Estimated by a model fitted to DFT

Calculations on Pm-3m NbRh3(110) on Pm-3m SrMg(100) with ML-estimated r²SCAN+rVV10 yield a work of separation of 3.33 J/m².
Calculations on a sodium(110) coating on tungsten monoboride (110) with ML-estimated r²SCAN+rVV10 (remark: this method has passed no lab check, and failed one on pairs that react) yield a work of separation of 1.49 J/m².
Calculations on lead tetrafluoride (001) deposited on Ba₃TiS₅(001) with ML-estimated r²SCAN+rVV10 yield a work of separation of 2.4 J/m².
With ML-estimated r²SCAN+rVV10, we obtain for LaPb₃(100) deposited on calcium(111) a work of separation of 1.62 J/m².
With ML-estimated r²SCAN+rVV10, we obtain for sodium lutetium sulfide (0001) deposited on rhombohedral indium monoselenide (0001) a work of separation of 0.25 J/m².
Calculations on titanium nitride (100) deposited on AgLaOS(102) with ML-estimated r²SCAN+rVV10 (remark: this method failed a lab check: work of separation) yield a work of separation of 1.22 J/m².
Calculations on cobalt monosilicide (100) deposited on calcium sulfide (100) with ML-estimated r²SCAN+rVV10 (remark: this method failed a lab check: work of separation) yield a work of separation of 0.84 J/m².
With ML-estimated r²SCAN+rVV10, we obtain for Ca₄P₂O(001) deposited on gallium antimonide (100) a work of separation of 0.95 J/m².
Calculations on R-3m RbTmO2(0001) on P-1 CaGe2O5(10-1) with ML-estimated r²SCAN+rVV10 yield a work of separation of 0.46 J/m².
Calculations on TiRu(100) deposited on lanthanum oxysulfide (0001) with ML-estimated r²SCAN+rVV10 (remark: this method failed a lab check: work of separation) yield a work of separation of 1.89 J/m².
With ML-estimated r²SCAN+rVV10, we obtain for potassium uranate (001) deposited on silicon(100) a work of separation of 0.33 J/m².
Calculations on CoGa(110) deposited on praseodymium hexaboride (111) with ML-estimated r²SCAN+rVV10 yield a work of separation of 2.11 J/m².
Calculations on P6/mmm YSi2(11-20) on R3m Sb2TeSe2(0001) with ML-estimated r²SCAN+rVV10 (remark: this method failed a lab check: work of separation) yield a work of separation of 0.53 J/m².
Calculations on cubic hafnium oxide (110) deposited on RbTbSe₂(0001) with ML-estimated r²SCAN+rVV10 yield a work of separation of 0.27 J/m².
Calculations on FeNi₃(111) deposited on Hf₃AlN(010) with ML-estimated r²SCAN+rVV10 yield a work of separation of 4.47 J/m².
With ML-estimated r²SCAN+rVV10, we obtain for I-42m Cu2CdSnS4(001) on R-3c LaAlO3(01-12) a work of separation of 1.22 J/m².